ML estimates (not first-principles results)

[ML-r²SCAN+rVV10] CsNiTe [C2/m]: zero-point energy (ZPE) = 19 meV per atom
[ML-r²SCAN] SrMnAuP [Cmm2]: single-crystal elastic constant C11 = 116 GPa